Surrogate-model predictions

{"formula": "C15 PrMg2(110)/hexagonal AgCoO2(10-10) junction", "xc": "estimated r2SCAN+rVV10", "remark": "this method failed a lab check: work of separation", "work of separation (WoS) [J/m^2]": 2.88}
{"formula": "hexagonal Hf(10-11)/hexagonal Sm(0001) junction", "xc": "estimated r2SCAN+rVV10", "work of separation (WoS) [J/m^2]": 2.7}
{"formula": "hexagonal WC(10-10)/orthorhombic PdP2O6(010) junction", "xc": "estimated r2SCAN+rVV10", "remark": "this method failed a lab check: work of separation", "work of separation (WoS) [J/m^2]": 0.99}
{"formula": "delafossite PtCoO2(0001)/tetragonal Nb3Si2(110) junction", "xc": "estimated r2SCAN+rVV10", "work of separation (WoS) [J/m^2]": 6.71}
{"formula": "P-3m1 BaMg2P2(10-11) on P63/mmc BaAgP(10-10)", "xc": "estimated r2SCAN+rVV10", "work of separation (WoS) [J/m^2]": 0.8}
{"formula": "rhombohedral KPrO2(10-14)/monoclinic SrAl4O7(110) junction", "xc": "estimated r2SCAN+rVV10", "work of separation (WoS) [J/m^2]": 1.52}
{"formula": "L10 NbIr(101)/cubic YPt3(100) junction", "xc": "estimated r2SCAN+rVV10", "work of separation (WoS) [J/m^2]": 4.75}
{"formula": "CrB-type TaB(010)/cubic RbI(110) junction", "xc": "estimated r2SCAN+rVV10", "remark": "this method failed a lab check: work of separation", "work of separation (WoS) [J/m^2]": 0.58}